Ho2Pd2Pb (space group P4/mbm) by ML-r²SCAN -> C12 77 GPa
Ni2Ba2SbAsF2 (space group P4mm, No. 99) by ML-r²SCAN -> C12 35 GPa
BaScCsPt2 intermetallic (space group I-4m2, No. 119) by ML-r²SCAN -> C12 28 GPa
Ru2La3B2C3 (space group P-1, No. 2) by ML-r²SCAN -> C12 97 GPa
NbCrSe4Te (space group P21/m, No. 11) by ML-r2SCAN+rVV10 -> C12 21 GPa
TlAg3TiTe4 (thallium silver titanium telluride) (space group P-43m, No. 215) by ML-r²SCAN -> C12 18 GPa
CuTeSe3 (space group P-1, No. 2) by ML-r2SCAN+rVV10 -> C12 15 GPa
Y2Al2C3 (yttrium aluminum carbide) (space group C2/m, No. 12) by ML-r²SCAN -> C12 71 GPa
LiPtGe (lithium platinum germanide) (space group P63/mmc, No. 194) by ML-r2SCAN+rVV10 -> C12 119 GPa
Sr2Y2FeIr3 intermetallic (space group I4/mmm, No. 139) by ML-r²SCAN -> C12 52 GPa
Zr4ScMg5 intermetallic (space group P4/mmm, No. 123) by ML-r²SCAN -> C12 49 GPa
Sr2AgPtO6 (space group P21/c) by ML-r²SCAN -> C12 104 GPa
Ta12Bi4N3S (space group Im-3m) by ML-r2SCAN+rVV10 -> C12 114 GPa
MgSr2SbO6 (space group Fm-3m, No. 225) by ML-r²SCAN -> C12 78 GPa
W15Mo16Rh intermetallic (space group F-43m, No. 216) by ML-r²SCAN -> C12 193 GPa
CsBC2F8 (space group P21/m, No. 11) by ML-r²SCAN -> C12 8 GPa